Neural-network predictions (not first-principles results):

With ML-r2SCAN, we obtain for Nb in dilute solid solution in Mn in I-43m a solution energy relative to the elemental solute of -0.26 eV.
With ML-r²SCAN+rVV10, we obtain for Br1 I2 O1 V1 (100) in C2/m a γ_surf of 0.13 J m⁻².
Calculations on the CaMoO₄(112) (scheelite structure)/Au(111) interface with ML-r²SCAN+rVV10 with HSE06 band edges yield an electron Schottky barrier of 1.39 eV.
Calculations on amorphous Hf70Y30 oxynitride with 38% N with ML-r²SCAN with HSE06's shift (remark: a learned potential made the glass; this method failed a lab check) yield an estimated Tauc optical gap of 3.46 eV.
With ML-r2SCAN, we obtain for Pd4Be3P in P4/mmm a heat of formation of -0.45 eV atom⁻¹.
Calculations on amorphous 52MgO-48SiO₂ (mol%) with ML-r2SCAN (remark: a learned potential made the glass) yield a low-frequency dielectric constant of 7.15.
Calculations on amorphous Si59La34Mg7 oxynitride with 55% N with ML-r²SCAN with HSE06's shift (remark: a learned potential made the glass; this method failed a lab check) yield an estimated Tauc optical gap of 4.12 eV.
Calculations on the In₀.₅₆₂₅Al₀.₂₅Ga₀.₁₈₇₅As/In₀.₁₂₅Al₀.₆₂₅Ga₀.₂₅As₀.₆₂₅Sb₀.₃₇₅ heterojunction, coherently strained to (001)-oriented InP with ML-HSE06+SOC (remark: this method failed a lab check) yield a valence-band offset (first layer minus the second layer) of -0.21 eV.
With ML-r2SCAN, we obtain for MgBa on amorphous SiO2 (remark: a learned potential made the glass) a W_sep (unrelaxed) of 2.44 J m⁻².
With ML-r2SCAN, we obtain for Cr1 Fe1 Mn6 in Pm-3 a plasma frequency ωp of 2.33 eV.
With ML-r2SCAN, we obtain for As2 Fe1 Hf2 (21-30) in P6₃/mmc a DFT-r2SCAN adsorption energy of atomic oxygen of -2.71 eV.
Calculations on amorphous Si61Ca39 oxynitride with 12% N with ML-r²SCAN+rVV10 (remark: a learned potential made the glass) yield a tensile modulus of 81 GPa.
Calculations on a-Al₂O₃ covered by Zr, interfacial oxygen 7 nm⁻² with ML-r2SCAN (remark: a learned potential made the glass; this method failed a lab check) yield an effective work function of 3.55 eV.
Calculations on Bi2 Cs3 Fr2 Mn2 Sb1 in P2/m with ML-TASK yield an estimated band gap Eg of 1.47 eV.
With ML-r²SCAN+rVV10 with HSE06 band edges, we obtain for a Te dopant on an As site in Al1 As1 Cd1 Se1 in R3m (in the growth that favours it most) (remark: further charges may be stable) an E_form (EF at midgap) of 0.29 eV.
Calculations on amorphous 82.9SiO₂-13.5GeO₂-3.6Y₂O₃ (mol%) with ML-r²SCAN+rVV10 (remark: a learned potential made the glass) yield a volumetric mass density of 2.62 g/cm^3.
With ML-r²SCAN+rVV10, we obtain for Pd₃Sn(111) grown on 6H SiC(0001)B (remark: this method failed a lab check) a separation work of 3.12 J m⁻².
Calculations on B2 Ba1 Ge2 Se1 Sr1 in I4/mmm with ML-r²SCAN+rVV10 yield a bulk modulus B0 of 59 GPa.
With ML-r²SCAN with HSE06's shift, we obtain for amorphous 88.9TiO₂-11.1La₂O₃ (mol%) (remark: a learned potential made the glass; this method failed a lab check) an estimated Tauc optical gap of 4.17 eV.
With ML-HSE06, we obtain for a S dopant on an O site in C₁₃H₁₀BrNO in P2₁ (remark: further charges may be stable) a charge-state transition level (+1/0) referenced to the VBM of 0.13 eV.
With ML-r²SCAN+rVV10, we obtain for Co1 Er5 Sb2 in Pnma (remark: 4f levels left out) an estimated band gap Eg of 0.00 eV.
With ML-HSE06, we obtain for K1 Ni2 O8 Ti1 in C2/m an estimated band gap Eg of 1.38 eV.
Calculations on a-HfSiO₄ covered by MgSi, interfacial oxygen 4.5 nm⁻² with ML-r2SCAN (remark: a learned potential made the glass) yield a W_sep (unrelaxed) of 2.28 J m⁻².
With ML-r2SCAN, we obtain for the Nb₄N₅–In₂AsP(110) interface a specific interfacial energy of 1.59 J m⁻².